Mg3(OH)2F4 in Pnnm, no. 58
functional: ML-r2SCAN
hole mass: 8 m_e